Output of a DFT surrogate for real and hypothetical materials (not first-principles results).

Calculations on AgK5P2 in P63/mmc (at 300 K) with ML-r2SCAN+rVV10 yield an isotopically pure lattice thermal conductivity of 1.01 W/(m K).

Calculations on BiZn3O3Cl3 in Pnma (at 300 K) with ML-r2SCAN yield an isotopically pure lattice thermal conductivity of 1.06 W/(m K).

Calculations on a (20-1)-oriented In5AgTe8 surface in C2 with ML-r2SCAN+rVV10 yield a VBM depth below vacuum of 5.29 eV.

Calculations on CsS (101)/tetragonal BaTiO3 (100) with ML-r2SCAN+rVV10 with HSE06 band edges yield a VBM of the film relative to the substrate of 1.94 eV.

With ML-PBEsol, we obtain for TiZrHfSiN4 in P4/mmm an enthalpy of formation of -1.45 eV/atom.

Calculations on the (011) surface of K2B2Se6 in P21/c (from the bulk band edges) with ML-HSE06 yield a VBM depth below vacuum of 4.77 eV.

With ML-r2SCAN+U, we obtain for Cu2CrSe5 in P1 an enthalpy of formation of -0.28 eV/atom.

With ML-r2SCAN, we obtain for a (101)-oriented Pt6CrMg surface in P4/mmm a work function of 4.67 eV.

With ML-r2SCAN+rVV10, we obtain for BaGeSe3 in Cmce a hole mass of 0.75 m0.

Calculations on W5Ge3B in P63/mcm with ML-r2SCAN (remark: without LO-TO splitting) yield an ω_max(Γ) of 615 cm^-1.

With ML-PBEsol, we obtain for a (100)-oriented Pd6Ca2Si surface in Fm-3m a surface energy of 1.49 J m-2.

With ML-r2SCAN with HSE06 band edges, we obtain for a missing Ta atom in TaInO4 in I41/amd (remark: further charges may be stable) a charge-state transition level (-1/0) referenced to the VBM of 2.19 eV.

Calculations on the (001) surface of Sr2Si in Pnma with ML-r2SCAN+rVV10 yield a VBM depth below vacuum of 2.45 eV.

With ML-r2SCAN, we obtain for a (10-1)-oriented ZrAg2F6 surface in P21/c a VBM depth below vacuum of 6.98 eV.

Calculations on a (10-11)-oriented Sc2Be3I12 surface in P622 with ML-r2SCAN yield a surface energy of 0.10 J m-2.

Calculations on the (001) surface of jimboite (Mn3B2O6) with ML-r2SCAN+U yield a surface energy of 0.84 J m-2.

Calculations on La2Hf2O7 (110)/AlP (100) with ML-r2SCAN+rVV10 with HSE06 band edges yield a VBM of the film relative to the substrate of -2.65 eV.

Calculations on a (301)-oriented Ni8Si surface in I4/mmm with an ML model of the study of adsorption in HSE06+D4 (starting from r2SCAN's structures) yield a N* adsorption energy ΔE_ads (hybrid DFT, HSE06+D4) of -0.21 eV.

Calculations on a single Cu ↔ Co site swap in Sn16Cu47Co in Cm (charge: 0) with ML-r2SCAN yield a total energy change on exchanging the positions of two nearby atoms of -0.10 eV.

With ML-r2SCAN+U, we obtain for a (11-1)-oriented WDyO4 surface in P2/c (from the bulk band edges) (remark: 4f levels left out) a VBM depth below vacuum of 4.75 eV.

Calculations on Hf5Si3Pt in P63/mcm with ML-PBEsol yield a shear modulus of elasticity of 85 GPa.

Calculations on Cu2CdSiTe4 (001)/MgF2 (100) with ML-r2SCAN+rVV10 with HSE06 band edges yield a VBM of the film relative to the substrate of 6.74 eV.

With ML-r2SCAN+rVV10 with HSE06 band edges, we obtain for PtCoO2 (11-20)/RuGa2 (001), lattice match 2 (remark: this method failed a lab check) a Schottky barrier Φn of 0.84 eV.

Calculations on W incorporated on the Ta sublattice in TaRbO3 in C2/m with ML-r2SCAN with HSE06 band edges (remark: further charges may be stable) yield a charge-state transition level (-1/0) referenced to the VBM of 4.81 eV.